Source of all values: a machine-learned model estimating the named method's output, not calculations or measurements. Some random noise has been added.

For Al-ended Ti2AlN(0001) (211 MAX structure) covered first with F at a coverage of 1.14 ML and then with Pb(001) (remark: not checked against measurements), the work of separation after relaxation at the ML-r2SCAN level of theory is about 0.5 J/m².
For the pair dissociation energy (energy needed to split the neutral pair into isolated neutral defects) for the In-on-Si substitution and interstitial B side by side in Si, the ML-HSE06 value is 2.02 eV.
At the ML-HSE06 level, the defect-defect binding energy for the Co_i defect in the first coordination shell of substitutional P on the Si site in SiGe (remark: all defects neutral) is about 0.75 eV.
For one Pd atom in an interstitial position located at the SiGe(001)/ZrC boundary (remark: an idealized interface), we find the ML-r2SCAN dopant segregation energy (best interface site relative to the semiconductor interior, negative if the interface is preferred) to be -2.0 eV.
